Machine-learning estimates, not calculations

tetragonal Pd₄Se(110) on top of tetragonal Si₃Ge(110) [diamond structure (100)] by ML-estimated r2SCAN+rVV10 (remark: this method failed a lab check: work of separation) => work of separation 3.83 J/m²
monoclinic titanium monoxide (001) on top of orthorhombic Ag₃Sn(001) by ML-estimated r2SCAN+rVV10 => work of separation 1.95 J/m²
Pm-3m YMg(110) on P-3m1 HfSe2(0001) by ML-estimated r2SCAN+rVV10 (remark: this method failed a lab check: work of separation) => work of separation 1.42 J/m²
Fm-3m Al(100) on P21/c Ba3As14(010) by ML-estimated r2SCAN+rVV10 (remark: this method failed a lab check: work of separation) => work of separation 0.62 J/m²
β-W(111) on top of delafossite PtCoO₂(0001) by ML-estimated r2SCAN+rVV10 => work of separation 7.12 J/m²
monoclinic Pd₅B₂(100) on top of trigonal hafnium disulfide (0001) by ML-estimated r2SCAN+rVV10 (remark: this method failed a lab check: work of separation) => work of separation 1.16 J/m²
Pm-3m YZn(110) on Pm-3m KMnF3(100) by ML-estimated r2SCAN+rVV10 (remark: this method failed a lab check: work of separation) => work of separation 2.24 J/m²
P63/mmc Cd(0001) on Pm-3m BaNbO3(100) by ML-estimated r2SCAN+rVV10 => work of separation 0.97 J/m²
Fm-3m Rh2P(111) on P63/mmc Ti3Al(0001) by ML-estimated r2SCAN+rVV10 => work of separation 3.96 J/m²
tetragonal pentatungsten trisilicide (110) on top of monoclinic Nb₂Se₃(101̄) by ML-estimated r2SCAN+rVV10 => work of separation 1.54 J/m²
1T-PtTe₂(0001) on top of Td-WTe₂(001) by ML-estimated r2SCAN+rVV10 => work of separation 0.32 J/m²
hexagonal cadmium(101̄0) on top of orthorhombic Ge₂ON₂(110) by ML-estimated r2SCAN+rVV10 (remark: this method failed a lab check: work of separation) => work of separation 1.38 J/m²
PdCoO₂(011̄2)/chromium(110) interface by ML-estimated r2SCAN+rVV10 (remark: this method has passed no lab check, and failed one on pairs that react) => work of separation 3.55 J/m²
fcc nickel(110) on top of monoclinic molybdenum dioxide (010) by ML-estimated r2SCAN+rVV10 => work of separation 1.83 J/m²
tetragonal Zr₅Te₄(110) on top of rhombohedral potassium lutetium sulfide (101̄1) by ML-estimated r2SCAN+rVV10 (remark: this method failed a lab check: work of separation) => work of separation 0.59 J/m²
calcium oxide (001)/gallium(010) interface by ML-estimated r2SCAN+rVV10 (remark: this method failed a lab check: a work of adhesion's change between two substrates) => work of separation 0.68 J/m²
hexagonal praseodymium(0001) on top of cubic thallium hexachloroplatinate (110) by ML-estimated r2SCAN+rVV10 (remark: this method failed a lab check: work of separation) => work of separation 2.58 J/m²
P63/mmc Ti(0001) on Pm-3m YAg(110) by ML-estimated r2SCAN+rVV10 => work of separation 2.89 J/m²
tungsten dioxide (111)/CuAu(101) interface by ML-estimated r2SCAN+rVV10 (remark: this method has passed no lab check, and failed one on pairs that react) => work of separation 1.95 J/m²
tetragonal Zr₂Ni(110) on top of monoclinic Pd₇Se₂(100) by ML-estimated r2SCAN+rVV10 => work of separation 4.45 J/m²
Fm-3m ThSe(100) on P63mc CuI(10-10) by ML-estimated r2SCAN+rVV10 (remark: this method failed a lab check: work of separation) => work of separation 0.48 J/m²
fcc gold(100) on top of hexagonal palladium monotelluride (101̄0) by ML-estimated r2SCAN+rVV10 => work of separation 1.39 J/m²
cubic TbNiSb(110) on top of hexagonal lithium peroxide (112̄0) by ML-estimated r2SCAN+rVV10 => work of separation 3.21 J/m²
C15 YNi₂(100) on top of fcc aluminum(100) by ML-estimated r2SCAN+rVV10 => work of separation 3.53 J/m²
Fm-3m ZrN(100) on P4/mcc NbTe4(110) by ML-estimated r2SCAN+rVV10 => work of separation 1.01 J/m²
orthorhombic Ir₂Si(001) on top of AlB2-type yttrium disilicide (101̄1) by ML-estimated r2SCAN+rVV10 => work of separation 3.67 J/m²
P4/nmm ZrSiS(001) on I4/mcm Mo2B(001) by ML-estimated r2SCAN+rVV10 => work of separation 2.88 J/m²
rock-salt cadmium oxide (100) on top of α-CdP₂(100) by ML-estimated r2SCAN+rVV10 => work of separation 0.78 J/m²
Pnma TiB(001) on Cmcm LaRh(010) by ML-estimated r2SCAN+rVV10 => work of separation 2.32 J/m²
anti-ThCr2Si2-type Gd₂BiO₂(101) on top of orthorhombic scandium monosilicide (010) by ML-estimated r2SCAN+rVV10 => work of separation 1.63 J/m²
antifluorite dirhodium phosphide (110) on top of trigonal hafnium disulfide (0001) by ML-estimated r2SCAN+rVV10 (remark: this method failed a lab check: work of separation) => work of separation 0.7 J/m²
hexagonal scandium diboride (0001) on top of monoclinic ditellurium pentoxide (100) by ML-estimated r2SCAN+rVV10 (remark: this method failed a lab check: work of separation) => work of separation 6.17 J/m²